Estimates, from a fitted model

Eu0.05Gd0.95Al2BO6 has an ML-estimated forbidden gap of 6.03 electronvolts.
Li3IO has an ML-estimated electronic dielectric constant of 3.94.
Gd2Cr3O12 has an ML-estimated mean atomic volume of 14.63 Å³ per atom.
SrV2GeO8 has an ML-estimated forbidden gap of 2.34 electronvolts.